{"formula": "InTlBrF", "sg": "P4mm", "xc": "ML-r²SCAN+rVV10 shifted to the HSE06 gap", "zero-frequency electronic birefringence Δn(0)": 0.195}
{"formula": "TlRbS", "sg": "P3m1", "xc": "ML-r²SCAN+rVV10", "in-plane electron effective mass m*ab [m0]": 0.39}
{"formula": "Sr2SbO3", "sg": "Immm", "xc": "ML-r²SCAN", "D(EF) [per eV per atom]": 0.142}
{"formula": "TaIn2ScO6", "sg": "P312", "xc": "ML-r²SCAN shifted to the HSE06 gap", "refractive index along the c axis at 589 nm": 2.24}
{"formula": "NiMnNb6", "sg": "I4/mmm", "xc": "ML-r²SCAN", "resistivity–mean free path product along the worst axis [×10⁻¹⁶ Ω m²]": 16.4}
{"formula": "Eu6SeO12", "sg": "R-3", "xc": "ML-r²SCAN", "non-SOC r2SCAN band gap [eV]": 0.45}
{"formula": "Cu4Pd3As2", "sg": "C2/m", "xc": "ML-r²SCAN", "modulus of hydrostatic compression [GPa]": 140}
{"formula": "AlCrV6", "sg": "Pm-3", "xc": "ML-r²SCAN", "modulus of hydrostatic compression [GPa]": 163}
{"formula": "Pb2VTaYO8", "sg": "C2/m", "xc": "ML-r²SCAN shifted to the HSE06 gap", "energy at which direct absorption first reaches 1 per micrometre [eV]": 3.39}
{"formula": "ScAl(BO3)2", "sg": "R-3", "xc": "ML-HSE", "n": 1.79}
{"formula": "Pt3Pd5Cd3Zr8", "sg": "P4/mmm", "xc": "ML-r²SCAN", "P-wave velocity VP [km s⁻¹]": 4.43}
{"formula": "Ta2CoZnO8", "sg": "P2", "case": "T/K = 300", "xc": "ML-r²SCAN", "κph ∥ c [W m⁻¹ K⁻¹]": 5.1}
{"formula": "Mo3Nb2TaHf6C12", "sg": "Cmcm", "xc": "ML-r²SCAN", "d ln M/d ln V": 4.29}
{"formula": "ZnSc2Y4Si5", "sg": "Pmmm", "xc": "ML-r²SCAN", "spectral reflectance R(λ) at 550 nm [%]": 47.1}
{"formula": "In5Pt2Ca4", "sg": "P2/m", "xc": "ML-r²SCAN", "crystal density [g/cc]": 6.68}
{"formula": "Au2TcGeO4", "sg": "P2/m", "case": "T/K = 300", "xc": "ML-r²SCAN+U", "90% quantile of the κL-weighted phonon frequency distribution [cm-1]": 225}